Calculated results with some random noise added

approximate HSE06 predicts that Al on Hf's site next to Sc on Hf's site in Hf0.5Zr0.5O2 in hafnia's polar orthorhombic form, with Hf and Zr in alternate (001) planes (remark: the host may rearrange around Al_Hf–Sc_Hf(0)) has a depth of the 0/-2 level below the CBM of 4.06 eV.